Machine-learning estimates, not calculations

{"compound": "YCo5 (0001)/Rh (100)", "method": "ML-predicted r2SCAN+rVV10", "work of separation [J m⁻²]": 4.47}
{"compound": "Fm-3m Cu(100) on Amm2 KNbO3(100)", "method": "ML-predicted r2SCAN+rVV10", "remark": "this method failed a lab check: work of separation", "work of separation [J m⁻²]": 0.43}
{"compound": "ZrSiSe (001)/MoN (10-10)", "method": "ML-predicted r2SCAN+rVV10", "work of separation [J m⁻²]": 0.71}
{"compound": "ZrSiS (001)/GaAs (100)", "method": "ML-predicted r2SCAN+rVV10", "remark": "this method failed a lab check: work of separation", "work of separation [J m⁻²]": 0.38}
{"compound": "Fm-3m Rh(111) on I4/mcm W2B(211)", "method": "ML-predicted r2SCAN+rVV10", "work of separation [J m⁻²]": 5.7}
{"compound": "YCu5 (11-21)/TaGe2 (0001)", "method": "ML-predicted r2SCAN+rVV10", "work of separation [J m⁻²]": 3.02}
{"compound": "Pd2Ge (10-10)/Ag (111)", "method": "ML-predicted r2SCAN+rVV10", "work of separation [J m⁻²]": 2.34}
{"compound": "Zr5Al3C (10-10)/Th (110)", "method": "ML-predicted r2SCAN+rVV10", "work of separation [J m⁻²]": 2.4}
{"compound": "film of Pb (111) on CrB-type NbB (111)", "method": "ML-predicted r2SCAN+rVV10", "remark": "this method has passed no lab check, and failed one on pairs that react", "work of separation [J m⁻²]": 1.9}
{"compound": "FeP2 (010)/Zn2PN3 (100)", "method": "ML-predicted r2SCAN+rVV10", "work of separation [J m⁻²]": 1.3}
{"compound": "Al (111)/Mo2N (101)", "method": "ML-predicted r2SCAN+rVV10", "work of separation [J m⁻²]": 4.51}
{"compound": "cubic C (100)/NdSF (001)", "method": "ML-predicted r2SCAN+rVV10", "work of separation [J m⁻²]": 1.61}
{"compound": "film of Li (110) on rutile-type SnO2 (101)", "method": "ML-predicted r2SCAN+rVV10", "remark": "this method failed a lab check: a work of adhesion's change between two substrates", "work of separation [J m⁻²]": 3.59}
{"compound": "Ti3SiC2 (0001)/BaSb2O6 (10-11)", "method": "ML-predicted r2SCAN+rVV10", "remark": "this method failed a lab check: work of separation", "work of separation [J m⁻²]": 4.61}
{"compound": "BaTiF6 (10-10)/cubic GeTe (111)", "method": "ML-predicted r2SCAN+rVV10", "work of separation [J m⁻²]": 0.29}
{"compound": "Pm-3m Cu3Au(111) on I4/mmm NbPd3(001)", "method": "ML-predicted r2SCAN+rVV10", "work of separation [J m⁻²]": 3.72}